Task: estimate the ML-r2SCAN result for a (1 1 1) slab of Al4SbSiTe3 (C2/m, #12) (from the bulk band edges).
Answer: ionization potential 5.06 eV

Q: What does ML-r2SCAN give for CdCsPS4 (Pnma, #62)?
A: The hole mass is 1.75 m_e.

Q: What does ML-r²SCAN+rVV10 give for MnS3Zr (R-3, #148)?
A: The mean lattice thermal conductivity with one isotope of each element at 300 K by the Boltzmann equation in r2SCAN is 2.74 W/(m K).

Task: estimate the ML-r²SCAN+rVV10 result for the NiSb2(010)/V3B4(001) interface (remark: this method failed a lab check).
Answer: work of separation 2.87 J/m²

Task: estimate the ML-r2SCAN result for Be5AlZnN5 (Fmm2) (at 300 K).
Answer: isotopically pure lattice thermal conductivity 22.7 W/(m K)

Q: What does ML-r²SCAN+rVV10 with HSE06 band edges give for Pa-3 PtP2(100) on P-3m1 BaMg2Bi2(0001)?
A: The valence offset (film less substrate) is -0.66 eV.

Q: What does ML-RPBE give for a (21-30) slab of Li3Mg4Si (P63/mmc, #194)?
A: The adsorption energy of CO by RPBE is -0.65 eV.

Q: What does ML-HSE06 give for CuInMg2Te4 (I-4, #82)?
A: The predicted band gap is 1.85 eV.

Q: What does ML-r²SCAN+rVV10 give for amorphous Sn-Ge-Zn-O (cation ratio Sn:Ge:Zn = 71:21:8) (remark: a learned potential made the glass)?
A: The formation energy is -1.70 eV/atom.

Q: What does ML-r2SCAN give for crystalline TaC on amorphous Al2O3 with 7 O/nm² between them (remark: a learned potential made the glass)?
A: The unrelaxed work of separation is 1.79 J/m².

Task: estimate the ML-r²SCAN+U result for CrNdO4 (I41/amd, #141).
Answer: shear modulus 40.1 GPa

Q: What does ML-r2SCAN give for BaSbO(YO3) (Pnma) (remark: without LO-TO splitting)?
A: The highest zone-center phonon frequency is 727 cm⁻¹.